Values estimated by a neural network for known or invented materials (not first-principles results):

Q: What does an ML model of a dielectric-dependent hybrid+SOC give for the BiAl₀.₇₅Sc₀.₂₅O₃/K₀.₅Na₀.₅Ta₀.₂₅Nb₀.₇₅O₃ heterojunction, strained to K₀.₅Ag₀.₅TaO₃ (001) (remark: this method failed a lab check)?
A: The conduction-band offset (K₀.₅Na₀.₅Ta₀.₂₅Nb₀.₇₅O₃ minus BiAl₀.₇₅Sc₀.₂₅O₃) is -0.4 eV.

Task: estimate the ML model of a dielectric-dependent hybrid+SOC result for the silver tantalate/Sr₀.₅Ca₀.₅SnO₃ heterojunction, strained to SrTiO₃ (001) (remark: this method failed a lab check).
Answer: conduction-band offset (Sr₀.₅Ca₀.₅SnO₃ minus AgTaO₃) 0.4 eV

Q: What does an ML model of a dielectric-dependent hybrid+SOC give for the Ba₀.₅Pb₀.₅Hf₀.₇₅Sn₀.₂₅O₃/YLuO₃ heterojunction, strained to Ba₀.₅Sr₀.₅TiO₃ (001) (remark: this method failed a lab check)?
A: The conduction-band offset (YLuO₃ minus Ba₀.₅Pb₀.₅Hf₀.₇₅Sn₀.₂₅O₃) is 2.6 eV.

Q: What does an ML model of a dielectric-dependent hybrid+SOC give for the La₀.₅Bi₀.₅InO₃/LaIn₀.₅Lu₀.₅O₃ heterojunction, strained to Ba₀.₅Sr₀.₅HfO₃ (001) (remark: this method failed a lab check)?
A: The conduction-band offset (LaIn₀.₅Lu₀.₅O₃ minus La₀.₅Bi₀.₅InO₃) is 1.6 eV.

Task: estimate the ML model of a dielectric-dependent hybrid+SOC result for the potassium niobate/K₀.₅Ag₀.₅NbO₃ heterojunction, strained to K₀.₅Ag₀.₅SbO₃ (001) (remark: this method failed a lab check).
Answer: conduction-band offset (K₀.₅Ag₀.₅NbO₃ minus KNbO₃) 0.1 eV

Task: estimate the ML model of a dielectric-dependent hybrid+SOC result for the β-In₀.₅Ga₁.₅O₃/β-Al₀.₂₅Ga₁.₇₅O₃ heterojunction, strained to β-Ga₂O₃ (010) (remark: this method failed a lab check).
Answer: conduction-band offset (β-Al₀.₂₅Ga₁.₇₅O₃ minus β-In₀.₅Ga₁.₅O₃) 0.7 eV

Q: What does an ML model of a dielectric-dependent hybrid+SOC give for the lanthanum scandate/bismuth indate heterojunction, strained to KTaO₃ (001) (remark: this method failed a lab check)?
A: The conduction-band offset (BiInO₃ minus LaScO₃) is -1.8 eV.

Q: What does an ML model of a dielectric-dependent hybrid+SOC give for the β-Al₀.₇₅In₀.₂₅GaO₃/β-Al₀.₇₅In₀.₅Ga₀.₇₅O₃ heterojunction, strained to β-Al₁.₂₅In₀.₅Ga₀.₂₅O₃ (2̄01) (remark: this method failed a lab check)?
A: The conduction-band offset (β-Al₀.₇₅In₀.₅Ga₀.₇₅O₃ minus β-Al₀.₇₅In₀.₂₅GaO₃) is -0.2 eV.

Q: What does an ML model of a dielectric-dependent hybrid+SOC give for the strontium stannate/Sr₀.₅Pb₀.₅TiO₃ heterojunction, strained to PrScO₃ (001) (remark: this method failed a lab check)?
A: The conduction-band offset (Sr₀.₅Pb₀.₅TiO₃ minus SrSnO₃) is -0.1 eV.

Task: estimate the ML model of a dielectric-dependent hybrid+SOC result for the Sr₀.₅Pb₀.₅Hf₀.₂₅Ti₀.₇₅O₃/LaLu₀.₇₅Y₀.₂₅O₃ heterojunction, strained to PbHf₀.₂₅Sn₀.₇₅O₃ (001) (remark: this method failed a lab check).
Answer: conduction-band offset (LaLu₀.₇₅Y₀.₂₅O₃ minus Sr₀.₅Pb₀.₅Hf₀.₂₅Ti₀.₇₅O₃) 3.4 eV

Task: estimate the ML model of a dielectric-dependent hybrid+SOC result for the SrSn₀.₅Ti₀.₅O₃/Ba₀.₅Pb₀.₅TiO₃ heterojunction, strained to SrSnO₃ (001) (remark: this method failed a lab check).
Answer: conduction-band offset (Ba₀.₅Pb₀.₅TiO₃ minus SrSn₀.₅Ti₀.₅O₃) -1.4 eV

Task: estimate the ML model of a dielectric-dependent hybrid+SOC result for the K₀.₅Na₀.₅Ta₀.₂₅Nb₀.₇₅O₃/SrSn₀.₂₅Ti₀.₇₅O₃ heterojunction, strained to KTa₀.₅Sb₀.₅O₃ (001) (remark: this method failed a lab check).
Answer: conduction-band offset (SrSn₀.₂₅Ti₀.₇₅O₃ minus K₀.₅Na₀.₅Ta₀.₂₅Nb₀.₇₅O₃) 0.5 eV

Q: What does an ML model of a dielectric-dependent hybrid+SOC give for the PbZr₀.₅Ti₀.₅O₃/sodium niobate heterojunction, strained to KTaO₃ (001) (remark: this method failed a lab check)?
A: The conduction-band offset (NaNbO₃ minus PbZr₀.₅Ti₀.₅O₃) is -0.8 eV.

Task: estimate the ML model of a dielectric-dependent hybrid+SOC result for the sodium niobate/NaTa₀.₂₅Sb₀.₇₅O₃ heterojunction, strained to LaGaO₃ (001) (remark: this method failed a lab check).
Answer: conduction-band offset (NaTa₀.₂₅Sb₀.₇₅O₃ minus NaNbO₃) 0.4 eV

Task: estimate the ML model of a dielectric-dependent hybrid+SOC result for the β-Al₀.₂₅Ga₁.₇₅O₃/β-Al₀.₇₅In₀.₅Ga₀.₇₅O₃ heterojunction, strained to β-Al₀.₇₅Ga₁.₂₅O₃ (2̄01) (remark: this method failed a lab check).
Answer: conduction-band offset (β-Al₀.₇₅In₀.₅Ga₀.₇₅O₃ minus β-Al₀.₂₅Ga₁.₇₅O₃) -0.1 eV

Task: estimate the ML model of a dielectric-dependent hybrid+SOC result for La0.5Y0.5Sc0.75Lu0.25O3/LaScO3 on KTaO3(001) (remark: this method failed a lab check).
Answer: conduction-band offset (LaScO₃ minus La₀.₅Y₀.₅Sc₀.₇₅Lu₀.₂₅O₃) -0.2 eV